Machine-learning estimates, not calculations

hexagonal GaN, phosphorus-antimony pair (PN–SbGa)
functional: ML-HSE06 hybrid DFT
E_bind (positive means attraction) for neutral defects: 0.03 eV

monoclinic HfZrO4 in Pc, arsenic-tellurium pair (AsZr–TeO), ordered alloy
functional: surrogate HSE06 hybrid DFT
E_bind (positive means attraction) for As_Zr⁺ + Te_O⁴⁺ → (As_Zr-Te_O)⁵⁺: 0.82 eV

B4 ZnO, chlorine-oxygen pair (ClO–OZn)
functional: ML-HSE06 hybrid DFT
E_bind (positive means attraction) for Cl_O⁺ + O_Zn²⁺ → (Cl_O-O_Zn)³⁺: -0.13 eV

cuprite Cu2O, chlorine-nitrogen pair (ClO–NO)
functional: ML-estimated HSE06 hybrid DFT
E_bind (positive means attraction) for Cl_O⁻ + N_O⁻ → (Cl_O-N_O)²⁻: -0.34 eV

argutite (GeO2), zinc-zinc pair (ZnGe–ZnGe)
functional: ML-estimated HSE06 hybrid DFT
E_bind (positive means attraction) for Zn_Ge²⁻ + Zn_Ge²⁻ → (Zn_Ge-Zn_Ge)⁴⁻: -1.54 eV

InGaZnO4 in P2/m, Sr on In's site next to W on Zn's site, an ordered alloy
functional: ML-HSE06 hybrid DFT
E_bind (positive means attraction) for Sr_In⁻ + W_Zn⁴⁺ → (Sr_In-W_Zn)³⁺: 1.16 eV

monoclinic HfO2 in P2_1/c, beryllium-chromium pair (Be_Hf–Cr_i)
functional: ML-HSE06 hybrid DFT
E_bind (positive means attraction) for E_F at the CBM: 0.29 eV

molybdenite (MoS2) in P6_3/mmc, silicon-nitrogen pair (Si_Mo–N_i)
functional: ML-estimated HSE06 hybrid DFT
E_bind (positive means attraction) for Si_Mo⁻ + N_i⁰ → (Si_Mo-N_i)⁻: 1.72 eV